Machine-learning estimates, not calculations

When P-62m Pt2Ge(10-10) on Cmcm NbB(010) is calculated with ML-estimated r²SCAN+rVV10, the interfacial work of separation is 4.7 J/m². We ran ML-estimated r²SCAN+rVV10 on cubic ZnS(100) covered by hexagonal Hf<sub>5</sub>Ge<sub>3</sub>(10-10) (remark: this method failed a lab check: work of separation) and found that its interfacial work of separation is 2.4 J/m². When trigonal BaMg<sub>2</sub>Sb<sub>2</sub>(0001) covered by CsCl-type NdHg(111) is calculated with ML-estimated r²SCAN+rVV10 (remark: this method failed a lab check: work of separation), the interfacial work of separation is 1.2 J/m². We ran ML-estimated r²SCAN+rVV10 on monoclinic HfS<sub>3</sub>(001) covered by tetragonal CuBSe<sub>2</sub>(101) and found that its interfacial work of separation is 0.5 J/m². When α-GaGeTe(0001) covered by hexagonal Pd<sub>2</sub>Si(0001) is calculated with ML-estimated r²SCAN+rVV10 (remark: this method failed a lab check: work of separation), the interfacial work of separation is 0.8 J/m². We ran ML-estimated r²SCAN+rVV10 on Pnma Ir3Si4(100) on I-42d ZnSnP2(100) (remark: this method failed a lab check: work of separation) and found that its interfacial work of separation is 1.9 J/m². When cubic SrS(100) covered by rhombohedral KErTe<sub>2</sub>(10-11) is calculated with ML-estimated r²SCAN+rVV10, the interfacial work of separation is 0.3 J/m². When tetragonal Co<sub>2</sub>B(211) covered by cubic YZn(100) is calculated with ML-estimated r²SCAN+rVV10, the interfacial work of separation is 4 J/m². When tetragonal Cu<sub>2</sub>CdSiTe<sub>4</sub>(103) covered by antifluorite Be<sub>2</sub>C(111) is calculated with ML-estimated r²SCAN+rVV10, the interfacial work of separation is 0.6 J/m². When orthorhombic Ca<sub>2</sub>SiO<sub>4</sub>(100) covered by hexagonal Zr(0001) is calculated with ML-estimated r²SCAN+rVV10 (remark: this method failed a lab check: work of separation), the interfacial work of separation is 1.2 J/m². We ran ML-estimated r²SCAN+rVV10 on Pbam Bi2Al4O9(100) on Fddd Ag2SeO4(011) and found that its interfacial work of separation is 0.8 J/m². We ran ML-estimated r²SCAN+rVV10 on orthorhombic CaCl<sub>2</sub>(010) covered by stannite Cu<sub>2</sub>CdSnTe<sub>4</sub>(001) and found that its interfacial work of separation is 0.2 J/m².